Surrogate-model predictions

At the ML-estimated HSE06 level, lutetium replacing a hafnium atom paired with an extra, interstitial oxygen atom in monoclinic HfO2 (P21/c) (remark: shallow levels aren't counted) shows a ε(+2/+1) − E_V of 0.26 eV.